Machine-learning estimates, not calculations

cubic YPt2(111) covered by cubic LaZn(110) / ML-r²SCAN+rVV10 / work of separation W_sep: 3.02 J/m2
hexagonal Zr(10-11) covered by cubic TbZn(111) / ML-r²SCAN+rVV10 / work of separation W_sep: 2.75 J/m2
P21/c Bi2O3(010) on I4/mmm RbAgO(110) / ML-r²SCAN+rVV10 / work of separation W_sep: 0.52 J/m2
cubic CdTe(110) covered by monoclinic CuNbO3(110) / ML-r²SCAN+rVV10 / work of separation W_sep: 0.54 J/m2
tetragonal LaSF(101) covered by tetragonal Ta2B(001) / ML-r²SCAN+rVV10 (remark: this method failed a lab check: work of separation) / work of separation W_sep: 1.96 J/m2
orthorhombic Rb2PtS2(011) covered by orthorhombic ZrTe5(010) / ML-r²SCAN+rVV10 (remark: this method failed a lab check: work of separation) / work of separation W_sep: 0.31 J/m2
Pm-3m PrCd(111) on P-6m2 InSe(0001) / ML-r²SCAN+rVV10 (remark: this method failed a lab check: work of separation) / work of separation W_sep: 1.74 J/m2
monoclinic BeP2(11-1) covered by cubic Na(110) / ML-r²SCAN+rVV10 (remark: this method failed a lab check: work of separation) / work of separation W_sep: 0.75 J/m2
orthorhombic CoB(001) covered by orthorhombic YGe3(001) / ML-r²SCAN+rVV10 / work of separation W_sep: 3.03 J/m2
cubic KCl(110) covered by hexagonal Er(0001) / ML-r²SCAN+rVV10 (remark: this method failed a lab check: work of separation) / work of separation W_sep: 0.47 J/m2
hexagonal Mg(10-10) covered by cubic TmMg(100) / ML-r²SCAN+rVV10 / work of separation W_sep: 1.72 J/m2
Pnma NiGe(101) on Pm-3m MgAu(111) / ML-r²SCAN+rVV10 / work of separation W_sep: 2.09 J/m2
Pm-3m Po(100) on P63/mcm Zr5Al3C(10-10) / ML-r²SCAN+rVV10 / work of separation W_sep: 1.91 J/m2
orthorhombic ZrGe2(021) covered by cubic Ca(100) / ML-r²SCAN+rVV10 / work of separation W_sep: 2 J/m2
C2/m Ni3Sn4(001) on R32 Ni3Se2(01-12) / ML-r²SCAN+rVV10 / work of separation W_sep: 1.35 J/m2
orthorhombic InBr(010) covered by hexagonal Ta5N6(0001) / ML-r²SCAN+rVV10 (remark: this method failed a lab check: work of separation) / work of separation W_sep: 1.49 J/m2
I-42m Ag2ZnSnS4(110) on Fm-3m RbF(100) / ML-r²SCAN+rVV10 / work of separation W_sep: 0.28 J/m2
cubic TmTl(111) covered by rhombohedral Ti2O3(11-20) / ML-r²SCAN+rVV10 / work of separation W_sep: 2.13 J/m2
Pd(001) on N-ended TaN(0001) (tungsten carbide structure) / ML-r²SCAN+rVV10 (remark: this method has passed no lab check, and failed one on pairs that react) / work of separation W_sep: 2.58 J/m2
tetragonal Mo3B2(110) covered by hexagonal Tl(0001) / ML-r²SCAN+rVV10 / work of separation W_sep: 2.26 J/m2
cubic Ir(111) covered by cubic Co2FeAl(111) / ML-r²SCAN+rVV10 / work of separation W_sep: 4.94 J/m2
I4/mmm ZrAl3(001) on Fm-3m Co2FeAl(100) / ML-r²SCAN+rVV10 / work of separation W_sep: 5.61 J/m2
tetragonal FePt(101) covered by tetragonal Mo5Si3(110) / ML-r²SCAN+rVV10 / work of separation W_sep: 4.24 J/m2
P42/nmc HfO2(001) on P-3m1 Er2O2Se(01-11) / ML-r²SCAN+rVV10 / work of separation W_sep: 1.06 J/m2
orthorhombic Ni2Si(001) covered by hexagonal Ti3Se4(10-10) / ML-r²SCAN+rVV10 / work of separation W_sep: 2.16 J/m2
Pnma ZrGe(110) on Fm-3m Na2S(110) / ML-r²SCAN+rVV10 (remark: this method failed a lab check: work of separation) / work of separation W_sep: 0.92 J/m2
hexagonal MoP(10-11) covered by hexagonal Ti(10-11) / ML-r²SCAN+rVV10 / work of separation W_sep: 4.64 J/m2
trigonal Ta2C(01-11) covered by cubic Ba3SnO(110) / ML-r²SCAN+rVV10 / work of separation W_sep: 1.35 J/m2
trigonal CaMg2Sb2(0001) covered by cubic SiC2N4(111) / ML-r²SCAN+rVV10 / work of separation W_sep: 1.14 J/m2
rhombohedral Ni3S2(10-11) covered by hexagonal Hf5Ge3(10-10) / ML-r²SCAN+rVV10 / work of separation W_sep: 3.34 J/m2
P42/mnm MoO2(100) on Fm-3m Fe3Al(100) / ML-r²SCAN+rVV10 / work of separation W_sep: 2.86 J/m2
Fm-3m VH2(111) on Fm-3m Co2MnSi(211) / ML-r²SCAN+rVV10 / work of separation W_sep: 2.85 J/m2